Estimated by a model fitted to DFT

- antiperovskite Ti₃InN(110) grown on rhombohedral CsGeI₃(11-20): ML-predicted r²SCAN+rVV10 (remark: this method failed a lab check: work of separation) work of separation 2.39 J/m²
- tetragonal NbAs(001) grown on rhombohedral Ti₅Al₂C₃(0001): ML-predicted r²SCAN+rVV10 work of separation 4.13 J/m²
- hexagonal TaSi₂(10-10) grown on orthorhombic Na₂PtO₂(001): ML-predicted r²SCAN+rVV10 (remark: this method failed a lab check: work of separation) work of separation 1.73 J/m²
- K(110) bonded to Ta₂O₅(100): ML-predicted r²SCAN+rVV10 (remark: this method failed a lab check: a work of adhesion's change between two substrates) work of separation 0.85 J/m²
- fcc Cu(110) grown on cubic TiCoSb(110): ML-predicted r²SCAN+rVV10 (remark: this method failed a lab check: work of separation) work of separation 2.61 J/m²
- hexagonal TaB₂(0001) grown on cubic GaAs(110): ML-predicted r²SCAN+rVV10 (remark: this method failed a lab check: work of separation) work of separation 2.85 J/m²
- MAX-phase Ti₂AlN(10-10) grown on tetragonal Co₂B(110): ML-predicted r²SCAN+rVV10 work of separation 3.06 J/m²
- γ-Sr₂GeSe₄(010) grown on M-LiTa₃O₈(110): ML-predicted r²SCAN+rVV10 work of separation 0.63 J/m²
- CsCl-type TmTl(100) grown on rhombohedral NiS(11-20): ML-predicted r²SCAN+rVV10 work of separation 3.7 J/m²
- cubic HoTe(100) grown on B2 TiRe(100): ML-predicted r²SCAN+rVV10 work of separation 2.87 J/m²
- tetragonal WSi₂(110) grown on cubic Co₂MnSi(111): ML-predicted r²SCAN+rVV10 work of separation 4.25 J/m²
- Ni(111) bonded to ScB₂(10−11): ML-predicted r²SCAN+rVV10 (remark: this method has passed no lab check, and failed one on pairs that react) work of separation 4.14 J/m²
- hexagonal InGaO₃(0001) grown on cubic ZnGa₂O₄(111): ML-predicted r²SCAN+rVV10 work of separation 2.12 J/m²
- orthorhombic Ti₉Se₂(010) grown on tetragonal YSi₂(103): ML-predicted r²SCAN+rVV10 work of separation 1.91 J/m²
- tetragonal NiSi₃P₄(102) grown on ferroelectric orthorhombic HfO₂(100): ML-predicted r²SCAN+rVV10 work of separation 0.7 J/m²
- hexagonal MnSb(10-11) grown on rhombohedral RbHoO₂(0001): ML-predicted r²SCAN+rVV10 (remark: this method failed a lab check: work of separation) work of separation 0.51 J/m²
- I-42m Cu2ZnSiTe4(001) on Fm-3m LiBr(100): ML-predicted r²SCAN+rVV10 work of separation 0.25 J/m²
- Fm-3m Cu(100) on I4/mcm Ir3Si(001): ML-predicted r²SCAN+rVV10 work of separation 4.75 J/m²
- Be(0001) bonded to diamond-type C(001): ML-predicted r²SCAN+rVV10 (remark: this method failed its lab check) work of separation 2.96 J/m²
- hexagonal V₂AlC(10-10) grown on orthorhombic GeS(100): ML-predicted r²SCAN+rVV10 (remark: this method failed a lab check: work of separation) work of separation 0.96 J/m²
- tetragonal Ir₃Si(110) grown on hexagonal Ta₂GaC(0001): ML-predicted r²SCAN+rVV10 work of separation 6.85 J/m²
- Fm-3m Co2MnGe(111) on P63/mmc Ti(0001): ML-predicted r²SCAN+rVV10 work of separation 5.34 J/m²
- hexagonal PdTe(10-10) grown on cubic La₂O₃(110): ML-predicted r²SCAN+rVV10 (remark: this method failed a lab check: work of separation) work of separation 0.82 J/m²
- 1T'-MoTe₂(001) grown on orthorhombic Ag₂GeS₃(100): ML-predicted r²SCAN+rVV10 (remark: this method failed a lab check: work of separation) work of separation 0.32 J/m²